Formula, Space group, Case, Method, Result
KGaSb, P63/mmc, (0001) surface, ML-r2SCAN+rVV10, surface energy γ 0.4 J m⁻²
tetragonal K4CoO4, P42/nmc, -, ML-r2SCAN+U, E_f -1.4 eV atom⁻¹